ML-DFT-r2SCAN gives CrTi3S6 (R-3) a lowest of the three principal unscreened plasma energies of 1.38 eV.
ML-DFT-r2SCAN gives YFeSn (P-62m) a lowest of the three principal unscreened plasma energies of 1.51 eV.
ML-DFT-r2SCAN gives SmOsGe3 (I4mm) a lowest of the three principal unscreened plasma energies of 3.65 eV.
ML-DFT-r2SCAN gives iron rhodium (Imma) a lowest of the three principal unscreened plasma energies of 4.95 eV.
ML-DFT-r2SCAN gives Ca2PdSi3 (Fmmm) a lowest of the three principal unscreened plasma energies of 2.30 eV.
ML-DFT-r2SCAN predicts that Sr2CuIn4Si3 (P-4m2) has a lowest of the three principal unscreened plasma energies of 1.46 eV.
ML-DFT-r2SCAN predicts that K2V6Mo9S19 (R-3c) has a lowest of the three principal unscreened plasma energies of 0.43 eV.
ML-DFT-r2SCAN predicts that Sr8Hf12In10C3N5 (Cm) has a lowest of the three principal unscreened plasma energies of 0.72 eV.
ML-DFT-r2SCAN predicts that Y6SiS5 (C2/m) has a lowest of the three principal unscreened plasma energies of 4.83 eV.
ML-r²SCAN+rVV10 gives GeTe3 (P4/mmm) a lowest of the three principal unscreened plasma energies of 8.31 eV.
ML-DFT-r2SCAN gives YPt4Cu6Au2 (Immm) a lowest of the three principal unscreened plasma energies of 3.81 eV.
ML-DFT-r2SCAN predicts that Y3PtLiAuIn3 (P4mm) has a lowest of the three principal unscreened plasma energies of 2.32 eV.
ML-DFT-r2SCAN gives Ir3Au2Sn2 (R-3m) a lowest of the three principal unscreened plasma energies of 3.91 eV.
ML-DFT-r2SCAN predicts that LaRuPF (P4/nmm) has a lowest of the three principal unscreened plasma energies of 0.96 eV.
ML-DFT-r2SCAN predicts that FePd2Cu (P4/mmm) has a lowest of the three principal unscreened plasma energies of 4.56 eV.
ML-DFT-r2SCAN gives Sc4Zn3Fe6Pd2 (Immm) a lowest of the three principal unscreened plasma energies of 2.34 eV.
ML-r²SCAN+rVV10 gives Y2SbAs (R-3m) a lowest of the three principal unscreened plasma energies of 2.17 eV.
ML-DFT-r2SCAN gives CuRh (Cmcm) a lowest of the three principal unscreened plasma energies of 3.77 eV.
ML-DFT-r2SCAN predicts that Y6In3Se2Rh (C2/m) has a lowest of the three principal unscreened plasma energies of 2.12 eV.
ML-DFT-r2SCAN gives La12Zn4Co7Rh (P-4) a lowest of the three principal unscreened plasma energies of 1.49 eV.
ML-DFT-r2SCAN predicts that Ba3MgPt3 (Cmcm) has a lowest of the three principal unscreened plasma energies of 2.16 eV.
ML-DFT-r2SCAN predicts that LaCa4Zn8 (Cmm2) has a lowest of the three principal unscreened plasma energies of 2.48 eV.
ML-DFT-r2SCAN predicts that Al4GaN3 (P6_3/mmc) has a lowest of the three principal unscreened plasma energies of 1.58 eV.
ML-DFT-r2SCAN gives MnTa3 (I4/mmm) a lowest of the three principal unscreened plasma energies of 4.42 eV.
ML-DFT-r2SCAN gives TaTi2W (P4/mmm) a lowest of the three principal unscreened plasma energies of 4.99 eV.
ML-DFT-r2SCAN predicts that Ni2AgBi16 (R3m) has a lowest of the three principal unscreened plasma energies of 2.80 eV.
ML-DFT-r2SCAN gives YHf44B90 (Cmmm) a lowest of the three principal unscreened plasma energies of 3.75 eV.
ML-DFT-r2SCAN gives Pd3Au2Zn2 (R-3m) a lowest of the three principal unscreened plasma energies of 5.67 eV.
ML-DFT-r2SCAN gives Ca3Pt3Cu (Cmcm) a lowest of the three principal unscreened plasma energies of 3.06 eV.
ML-DFT-r2SCAN gives HfTa4Pd8Au (P6/mmm) a lowest of the three principal unscreened plasma energies of 2.91 eV.
ML-DFT-r2SCAN predicts that Ti8Zn16CoAg (P2_1) has a lowest of the three principal unscreened plasma energies of 1.68 eV.
ML-DFT-r2SCAN gives Pd12Pt3Ag (P4/mmm) a lowest of the three principal unscreened plasma energies of 4.86 eV.